{"compound": "ML α-In2Se3 (tetrahedral In down) supported on TiC(100)", "method": "ML-r²SCAN+rVV10 with HSE06 band edges", "remark": "this method failed a lab check", "electron barrier [eV]": 0.6}
{"compound": "ML Bi2Te3 supported on Cd(10-10)", "method": "ML-r²SCAN+rVV10 with HSE06 band edges", "remark": "this method failed a lab check", "electron barrier [eV]": -0.7}
{"compound": "ML WSe2 supported on Au(111)", "method": "ML-r²SCAN+rVV10 with HSE06 band edges", "remark": "this method failed a lab check", "electron barrier [eV]": 0.9}
{"compound": "monolayer MoSSe (S side down) on Al(111)", "method": "ML-r²SCAN+rVV10 with HSE06 band edges", "remark": "this method failed a lab check", "electron barrier [eV]": 0.3}